{"formula": "gallium-germanium-selenium glass (12 at.% Ga, 28 at.% Ge and 60 at.% Se)", "xc": "an ML model of a learned potential", "density [g/cm³]": 4.35}
{"formula": "In₀.₂₅Ga₀.₇₅As₀.₈₁₂₅P₀.₁₈₇₅/GaP₁₋ₓSbₓ (x = 0.3125) heterojunction (substrate: GaAs(001))", "xc": "ML-HSE06 + spin-orbit coupling", "remark": "this method failed a lab check", "hole barrier from the first layer into the second [eV]": -0.16}
{"formula": "TiPt3Ni5", "sg": "Pnma", "xc": "ML-DFT-r2SCAN", "estimated band gap [eV]": 0.00}
{"formula": "YMgAlB6", "sg": "Pmma", "case": "(100) surface", "xc": "ML-DFT-r2SCAN", "adsorption energy of H2O by r2SCAN [eV]": -1.24}
{"formula": "amorphous Sn42In33Co25 oxide", "xc": "ML-r2SCAN+rVV10", "remark": "a learned potential made the glass", "density [g/cm³]": 6.54}
{"formula": "Cu₄FeTiO₆", "sg": "P3̄", "xc": "ML-r2SCAN+U", "shear modulus [GPa]": 37.1}
{"formula": "Li₆Ge₄WO₁₃", "sg": "R3̄m", "xc": "ML-DFT-r2SCAN", "electronic permittivity": 3.72}
{"formula": "CaTm₂S₄", "sg": "Pnma", "xc": "ML-r2SCAN and r2SCAN+rVV10", "electronic permittivity": 5.61}